Machine-learning estimates, not calculations

We ran ML-estimated r2SCAN+rVV10 on P63/mmc Ti2AlN(10-10) on R-3m CuInO2(01-12) (remark: this method failed a lab check: work of separation) and found that its work of separation is 1.39 J/m². When the tetragonal CuGaS₂ (110)/trigonal SrMg₂As₂ (0001) interface is calculated with ML-estimated r2SCAN+rVV10, the work of separation is 0.86 J/m². When the γ′-Cu₃Al (100)/monoclinic TaSb₂ (101̄) interface is calculated with ML-estimated r2SCAN+rVV10, the work of separation is 1.48 J/m². When Pnnm CuSe2(101) on P63/mmc Ti2AlC(0001) is calculated with ML-estimated r2SCAN+rVV10, the work of separation is 4.49 J/m². We ran ML-estimated r2SCAN+rVV10 on the orthorhombic CoGe₂ (111)/tetragonal FePt (001) interface and found that its work of separation is 4.12 J/m². When the cubic RuAl (100)/face-centered cubic Ni (111) interface is calculated with ML-estimated r2SCAN+rVV10, the work of separation is 4.78 J/m². When Fm-3m YH2(111) on Fm-3m NaF(100) is calculated with ML-estimated r2SCAN+rVV10 (remark: this method failed a lab check: work of separation), the work of separation is 0.42 J/m². When the α-Ta (110)/M'-GdTaO₄ (001) interface is calculated with ML-estimated r2SCAN+rVV10 (remark: this method failed a lab check: work of separation), the work of separation is 1.96 J/m². We ran ML-estimated r2SCAN+rVV10 on C2/m NbAs2(10-1) on Im-3m Mo(110) and found that its work of separation is 3.1 J/m². We ran ML-estimated r2SCAN+rVV10 on the trigonal PtSe₂ (0001)/tetragonal RbN₃ (001) interface (remark: this method failed a lab check: work of separation) and found that its work of separation is 0.21 J/m². We ran ML-estimated r2SCAN+rVV10 on the B2 TiRe (110)/tetragonal Ga₂AsP (112) [zincblende (110)] interface (remark: this method failed a lab check: work of separation) and found that its work of separation is 3.27 J/m². When P-31m Ta2N(10-10) on Pm-3m Ni3Si(110) is calculated with ML-estimated r2SCAN+rVV10, the work of separation is 4.36 J/m². We ran ML-estimated r2SCAN+rVV10 on the triclinic CaGe₂O₅ (100)/orthorhombic MoO₃ (100) interface and found that its work of separation is 0.52 J/m². When the face-centered cubic Ag (110)/hexagonal MoC (101̄0) interface is calculated with ML-estimated r2SCAN+rVV10, the work of separation is 2.36 J/m². We ran ML-estimated r2SCAN+rVV10 on the cubic Rb₂PtCl₆ (111)/cubic Li₂S (111) interface and found that its work of separation is 0.45 J/m². When Fm-3m Th(100) on P42/mnm RuO2(101) is calculated with ML-estimated r2SCAN+rVV10, the work of separation is 5.52 J/m². When the tetragonal Ba₂Nb₅O₉ (001)/tetragonal V₈N (100) interface is calculated with ML-estimated r2SCAN+rVV10, the work of separation is 2.7 J/m². When the hexagonal MnTe (101̄0)/tetragonal BaTiO₃ (100) interface is calculated with ML-estimated r2SCAN+rVV10, the work of separation is 0.49 J/m². When the Sb (0001)/Ti-terminated 211 MAX-type Ti₂AlC (0001) interface is calculated with ML-estimated r2SCAN+rVV10 (remark: this method has passed no lab check, and failed one on pairs that react), the work of separation is 2.26 J/m². When P4/mbm Mo3B2(100) on Pm-3m TmIn3(110) is calculated with ML-estimated r2SCAN+rVV10, the work of separation is 3.16 J/m². We ran ML-estimated r2SCAN+rVV10 on P6222 NbGe2(0001) on Fm-3m ThGe(100) and found that its work of separation is 2.61 J/m². We ran ML-estimated r2SCAN+rVV10 on the orthorhombic Ca₂Ge (011)/TiO₂ (101) [I4₁/amd] interface and found that its work of separation is 1.67 J/m². When the rhombohedral NaLuS₂ (0001)/4H-CdBr₂ (0001) interface is calculated with ML-estimated r2SCAN+rVV10, the work of separation is 0.28 J/m². We ran ML-estimated r2SCAN+rVV10 on P213 PdGa(100) on I-4 Cu2ZnSnS4(001) (remark: this method failed a lab check: work of separation) and found that its work of separation is 1.15 J/m².